## TlHgGeS4 (P21/m)
ML-r2SCAN+rVV10 results
predicted least direct gap with spin-orbit coupling: 1.63 eV

## Mg9Np7SO33 (P1)
ML-DFT (r2SCAN) results
predicted least direct gap with spin-orbit coupling: 0.65 eV

## BaBiAsS4 (C2/m)
ML-DFT (r2SCAN) results
predicted least direct gap with spin-orbit coupling: 1.77 eV

## Cs2TiW3O12 (C2)
ML-hybrid DFT (HSE06) results
predicted least direct gap with spin-orbit coupling: 4.21 eV

## Cs3SbSc2Te6 (C2/m)
ML-r2SCAN+rVV10 results
predicted least direct gap with spin-orbit coupling: 1.68 eV

## Ba2BiAlTe5 (Cmc21)
ML-r2SCAN+rVV10 results
predicted least direct gap with spin-orbit coupling: 1.07 eV

## AgAlI4 (I-4)
ML-hybrid DFT (HSE06) results
predicted least direct gap with spin-orbit coupling: 3.84 eV

## Bi6NbO8Cl7 (P21/m)
ML-DFT (r2SCAN) results
predicted least direct gap with spin-orbit coupling: 2.28 eV

## Cs2Ca2US6 (C2/m)
ML-hybrid DFT (HSE06) results
predicted least direct gap with spin-orbit coupling: 2.29 eV

## Re5Ag15Te5S8O12 (P213)
ML-r2SCAN+rVV10 results
predicted least direct gap with spin-orbit coupling: 1.20 eV

## manganese tetrathiomolybdate (MnMoS4) (Cmm2)
ML-r2SCAN+rVV10 results
predicted least direct gap with spin-orbit coupling: 0.54 eV

## AsTiTaO6 (P312)
ML-DFT (r2SCAN) results
predicted least direct gap with spin-orbit coupling: 2.15 eV

## K2Zr2SnSe7 (C2/c)
ML-r2SCAN+rVV10 results
predicted least direct gap with spin-orbit coupling: 0.89 eV

## NaCaScBr6 (P-31c)
ML-r2SCAN+rVV10 results
predicted least direct gap with spin-orbit coupling: 3.45 eV

## Hf2GaIrBi2 (Pm)
ML-DFT (r2SCAN) results
predicted least direct gap with spin-orbit coupling: 0.43 eV

## Pb4SnO6 (Cc)
ML-hybrid DFT (HSE06) results
predicted least direct gap with spin-orbit coupling: 2.82 eV

## CaIn2BiP (P3m1)
ML-r2SCAN+rVV10 results
predicted least direct gap with spin-orbit coupling: 0.21 eV

## K3PaTa3Ni5N11 (P-1)
ML-hybrid DFT (HSE06) results
predicted least direct gap with spin-orbit coupling: 1.75 eV

## trifluoroborane (BF3) (R-3)
ML-hybrid DFT (HSE06) results
predicted least direct gap with spin-orbit coupling: 9.07 eV

## Sr2HfS4 (Pbam)
ML-hybrid DFT (HSE06) results
predicted least direct gap with spin-orbit coupling: 2.50 eV

## TcAg2SnI10 (P2221)
ML-r2SCAN+rVV10 results
predicted least direct gap with spin-orbit coupling: 0.52 eV

## TlBrCl3 (C2/m)
ML-r2SCAN+rVV10 results
predicted least direct gap with spin-orbit coupling: 1.73 eV

## C13H10Cl2N2PtSe (P-1)
ML-hybrid DFT (HSE06) results
predicted least direct gap with spin-orbit coupling: 2.41 eV

## SrMgTe2 (R-3m)
ML-r2SCAN+rVV10 results
predicted least direct gap with spin-orbit coupling: 2.52 eV

## MgInAlS4 (P2/m)
ML-hybrid DFT (HSE06) results
predicted least direct gap with spin-orbit coupling: 2.55 eV

## CsFr2SbI6 (P21/c)
ML-r2SCAN+rVV10 results
predicted least direct gap with spin-orbit coupling: 2.28 eV

## C16H12FNO3 (P-1)
ML-hybrid DFT (HSE06) results
predicted least direct gap with spin-orbit coupling: 3.33 eV

## YWN3 (C2/c)
ML-GW (G₀W₀@r2SCAN) results
predicted least direct gap with spin-orbit coupling: 3.73 eV

## NbPbSeCl6 (P63/mmc)
ML-hybrid DFT (HSE06) results
predicted least direct gap with spin-orbit coupling: 1.67 eV

## ZnZrO3 (R-3)
ML-DFT (r2SCAN) results
predicted least direct gap with spin-orbit coupling: 4.47 eV

## SInSb (Pnma)
ML-hybrid DFT (HSE06) results
predicted least direct gap with spin-orbit coupling: 1.16 eV

## TlBa2NdF8 (C2)
ML-hybrid DFT (HSE06) results
remark: 4f levels left out
predicted least direct gap with spin-orbit coupling: 6.10 eV